{"compound": "Nb3Te/GaN (0001) stack", "method": "ML-r2SCAN with HSE06 band edges", "remark": "this method failed a lab check", "Schottky barrier Φ_p [eV]": 2.63}
{"compound": "YGa/ZnS (001) stack", "method": "ML-r2SCAN with HSE06 band edges", "remark": "this method failed a lab check", "Schottky barrier Φ_p [eV]": 2.60}